A fitted model's guesses for materials that may not exist (not first-principles results)

Compound	Symmetry	Case	Method	Remark	Result
Ag$_{2}$Nb$_{4}$K$_{3}$Br$_{6}$F$_{18}$	P2$_{1}$/c	(11-2)-oriented surface, from the bulk band edges	ML-DFT-r2SCAN	-	ionization energy 6.13 eV
Fe$_{16}$Y$_{7}$	I-42m	-	ML-DFT-r2SCAN	-	phonon-limited resistivity at 300 K 90 μΩ cm
C$_{10}$H$_{17}$NO$_{6}$	P1	-	ML-DFT-r2SCAN	-	electronic permittivity 2.41
Cs$_{2}$WO$_{3}$F$_{4}$	P1	-	ML-r²SCAN+rVV10	-	bulk modulus 24.5 GPa
AlO$_{4}$N	Pnma	-	ML-r²SCAN+U	-	bulk modulus 57 GPa
Bi(0001)/HfGeO$_{4}$(001) interface	-	-	ML-r²SCAN+rVV10	this method failed a lab check	work of separation 0.31 J/m²
amorphous La51Si49 oxide	-	-	ML-r²SCAN+rVV10	a learned potential made the glass	formation energy -3.45 eV/atom
Ni$_{3}$Si on top of GaN(0001)	-	-	ML-DFT-r2SCAN	-	interface energy 1.85 J/m²
In7GaAs8	F-43m	interstitial In, in the growth that favours it most	ML-r²SCAN+rVV10 with HSE06 band edges	further charges may be stable	formation energy with Fermi level in mid gap 1.62 eV
Ba$_{5}$InGePd	I4/mcm	-	ML-DFT-r2SCAN	-	bulk modulus 22.1 GPa
cubic SnTe(100) on top of rhombohedral Al$_{2}$O$_{3}$(0001), coincidence cell 2	-	-	ML-r²SCAN+rVV10 with HSE06 band edges	-	valence offset (film less substrate) 3.69 eV
Sr2Os2Cu	Immm	-	ML-DFT-r2SCAN	-	bulk modulus 76 GPa
Nb$_{2}$Ca$_{4}$O$_{9}$	P2$_{1}$/c	substitutional Mn on the Nb site, in the growth limit that most favours this defect	ML-r²SCAN with HSE06 band edges	further charges may be stable	formation energy with Fermi level in mid gap -0.07 eV
TiSnO$_{4}$	Cmmm	-	ML-DFT-r2SCAN	without LO-TO splitting	top optical phonon 788 cm-1
AuY$_{6}$S$_{5}$	C2/m	-	ML-r²SCAN+rVV10	-	shear modulus 52 GPa
Cd(0001) on BaO-ended BaTiO3(001) (cubic perovskite structure)	-	-	ML-r²SCAN+rVV10	this method failed a lab check	work of separation 0.51 J/m²